According to ML-r²SCAN, the germanium–titanium anti-site defect pair in HfTi2Ge (space group Cmcm) (charge: 0) has an energy to exchange two nearby atoms of 2.9 eV.

According to ML-r²SCAN, the barium–osmium anti-site defect pair in BaOsF6 (space group R-3) (charge: 0) has an energy to exchange two nearby atoms of 5.6 eV.

According to ML-r²SCAN, the beryllium–phosphorus anti-site defect pair in Be3P5 (space group Cmmm) (charge: 0) has an energy to exchange two nearby atoms of 2.1 eV.

According to ML-r²SCAN, the copper–tin anti-site defect pair in CaCuSn4 (space group Cmcm) (charge: 0) has an energy to exchange two nearby atoms of 0.8 eV.

At the ML-r²SCAN level, the chlorine–palladium anti-site defect pair in Nb3Cu2PdCl11 (space group I4/m) (charge: 0) shows an energy to exchange two nearby atoms of 2.3 eV.

According to ML-r²SCAN, the vanadium–tantalum anti-site defect pair in VTa3 (space group Pm-3m) (charge: 0) has an energy to exchange two nearby atoms of 0.0 eV.

According to ML-r2SCAN+rVV10, the selenium–silicon anti-site defect pair in SiSe2 (space group P-3m1) (charge: 0) has an energy to exchange two nearby atoms of 3.3 eV.

According to ML-r²SCAN, Ga and Ge on each other's sites in GeGa5 (space group I4/mcm) (charge: 0) has an energy to exchange two nearby atoms of 0.2 eV.